Compound, Method, Remark, Estimated E_g (Tauc) [eV]
amorphous As27Te55Ge18, ML-r²SCAN with HSE06's shift, a learned potential made the glass; this method failed a lab check, 0.7
amorphous Ta₀.₅₃Si₀.₄₁Ca₀.₀₆O₀.₃₁₅N₁.₂₆, ML-r²SCAN with HSE06's shift, a learned potential made the glass; this method failed a lab check, 3.2
amorphous Ge37In15S41Se7, ML-r²SCAN with HSE06's shift, a learned potential made the glass; this method failed a lab check, 0.7
amorphous (B₂O₃)₀.₆₆₇(SiO₂)₀.₃₃₃, ML-r²SCAN with HSE06's shift, a learned potential made the glass; this method failed a lab check, 8.1
amorphous W₀.₆₈Ba₀.₃₂O₀.₁₆₃N₁.₄₆₅, ML-r²SCAN with HSE06's shift, a learned potential made the glass; this method failed a lab check, 3.0
amorphous Zr15Se85, ML-r²SCAN with HSE06's shift, a learned potential made the glass; this method failed a lab check, 1.4
amorphous Hf₀.₅₈Al₀.₄₂O₁.₆₅₉N₀.₀₈₇, ML-r²SCAN with HSE06's shift, a learned potential made the glass; this method failed a lab check, 5.0
amorphous Si₀.₉₁B₀.₀₄Al₀.₀₃Ba₀.₀₂O₀.₂₇₈N₁.₁₁₁, ML-r²SCAN with HSE06's shift, a learned potential made the glass; this method failed a lab check, 4.6
amorphous Ge25S37Si8Se30, ML-r²SCAN with HSE06's shift, a learned potential made the glass; this method failed a lab check, 1.9
amorphous Mo47Zn24Si19P10 oxide, ML-r²SCAN with HSE06's shift, a learned potential made the glass; this method failed a lab check, 4.2
amorphous (ZnO)₀.₄₈₉(SiO₂)₀.₂₅₅(GeO₂)₀.₁₉₁(In₂O₃)₀.₀₆₄, ML-r²SCAN with HSE06's shift, a learned potential made the glass; this method failed a lab check, 3.4
amorphous (TiO₂)₀.₅₉(GeO₂)₀.₄₁, ML-r²SCAN with HSE06's shift, a learned potential made the glass; this method failed a lab check, 4.3